SrGa3Pt2 in C2/m, #12
functional: ML-DFT (r2SCAN)
plasma frequency: 4.0 eV